Estimated by a model fitted to DFT

Task: estimate the ML-r2SCAN+rVV10 result for a MoO2(100) (P4_2/mnm)/AgInO2(01-12) (R-3m) stack (remark: this method failed a lab check: work of separation).
Answer: work of separation 0.92 J/m^2

Task: estimate the ML-r2SCAN+rVV10 result for P63/mmc Ti2GaC(0001) on Fm-3m ThO2(111) (remark: this method failed a lab check: work of separation).
Answer: work of separation 2.02 J/m^2